Values estimated by a neural network.

| crystal | symmetry | system | theory | remark | result |
|---|---|---|---|---|---|
| iridium | Fm-3m, no. 225 | dilute Hf impurity | ML-r2SCAN | - | dissolution energy from the elemental solute -2.50 eV |
| amorphous Ti0.76Nb0.17Si0.05La0.02O2.075 | - | - | ML-r2SCAN with HSE06's shift | a learned potential made the glass; this method failed a lab check | estimated Tauc gap energy ET 4.07 eV |
| C10H16N10OBi2 | P-1 | - | ML-r2SCAN+rVV10 | - | electron band mass 3.0 m_e |
| t-HfO2(001)/copper gallium diselenide (101) stack | - | - | ML-r2SCAN+rVV10 with HSE06 band edges | - | valence-band offset (HfO2 minus CuGaSe2) -3.67 eV |
| TlBaNpO4 | I4mm, no. 107 | - | ML-r2SCAN | - | electron band mass 11.7 m_e |
| Lu3V4O12 | P21, no. 4 | - | ML-r2SCAN | - | formation energy -3.17 eV atom⁻¹ |
| Fm-3m CoSi2(110) on P4/nmm CaHI(001) | - | - | ML-r2SCAN+rVV10 with HSE06 band edges | this method failed a lab check | electron Schottky barrier 1.90 eV |
| TaRhIrAl | P4/nmm | - | ML-r2SCAN | - | formation energy -0.83 eV atom⁻¹ |
| ordered Hf0.5Ti0.5O2 | I41/a, no. 88 | Nb at the Hf position | ML-r2SCAN with HSE06 band edges | further charges may be stable | (+1/0) donor level above the valence band 3.49 eV |
| CaAcAl3O7 | P21, no. 4 | (10-1) surface | ML-LDA | - | specific surface energy 1.36 J/m² |
| V2GaC(10-10)/barium zinc fluoride (010) junction | - | - | ML-r2SCAN+rVV10 | this method failed a lab check | work of separation W_sep 0.44 J/m² |
| HfSn2SeS3 | Pnma, no. 62 | - | ML-r2SCAN+rVV10 | - | shear modulus of elasticity 19.8 GPa |
| iron(II) fluoride (101)/TiP2S6(110) stack | - | - | ML-r2SCAN+rVV10 with HSE06 band edges | - | valence-band offset (FeF2 minus TiP2S6) 0.58 eV |
| amorphous Hf0.82Y0.18OxNy (N/(N+O) = 0.25) | - | - | ML-r2SCAN+rVV10 | a learned potential made the glass | Young's modulus E 149 GPa |
| PdGeSe | P213, no. 198 | (201) surface | ML-r2SCAN | - | specific surface energy 0.90 J/m² |
| Be4SiP4 | P-42m | - | ML-r2SCAN | - | static dielectric constant κ 12.3 |
| amorphous Hf0.86Si0.14O2 | - | - | ML-r2SCAN | a learned potential made the glass | static relative permittivity 16.4 |
| amorphous Zr67Ta13Ti10Si10 oxide | - | - | ML-r2SCAN with HSE06's shift | a learned potential made the glass; this method failed a lab check | estimated Tauc gap energy ET 4.60 eV |
| lithium fluoride (001) (rock salt type)–CuZn(110) interface | - | - | ML-r2SCAN+rVV10 with HSE06 band edges | - | electron Schottky barrier 6.29 eV |
| ScHf3N4 | C2/m, no. 12 | - | ML-r2SCAN | - | B0 265 GPa |
| ArSe2 | C2/c, no. 15 | - | ML-r2SCAN | - | B0 9.5 GPa |
| KRb5Pb3F12 | C2/m, no. 12 | - | ML-HSE06 | - | ion-clamped dielectric constant 2.27 |
| cesium germanium iodide (11-20)/boron phosphide (111)B stack, lattice match 2 | - | - | ML-r2SCAN+rVV10 with HSE06 band edges | - | valence-band offset (CsGeI3 minus BP) 0.78 eV |
| B2 lithium chloride | - | - | ML-r2SCAN+rVV10 | without LO-TO splitting | highest optical phonon frequency at Γ 185 cm^-1 |
| Li6Nb2O7 | P-1, no. 2 | (011) surface | ML-r2SCAN | - | ionisation energy 2.14 eV |
| Sb2N5 | Cmc21, no. 36 | - | ML-r2SCAN+rVV10 | - | shear modulus of elasticity 18.8 GPa |
| LiTiMoS4 | Imma | - | ML-HSE06 | - | ion-clamped dielectric constant 9.4 |
| amorphous In0.59Zn0.31Ge0.07Sn0.03O1.395 | - | - | ML-r2SCAN+rVV10 | a learned potential made the glass | formation energy E_f -1.72 eV atom⁻¹ |
| CsTbZnSe3 | Cmcm, no. 63 | antisite Cs on the Tb sublattice, in the growth that favours it most | ML-r2SCAN+rVV10 with HSE06 band edges | further charges may be stable | formation energy for EF in the middle of the band gap 1.72 eV |
| UAg4Te | I4/mmm, no. 139 | - | ML-r2SCAN | - | formation energy -0.20 eV atom⁻¹ |
| amorphous B80Ti20 oxynitride with 8% N | - | - | ML-r2SCAN+rVV10 | a learned potential made the glass | Young's modulus E 52.3 GPa |
| two-layer ZrTe2 | - | - | ML-r2SCAN+rVV10 | this method failed a lab check | ideal work of separation 0.323 J/m² |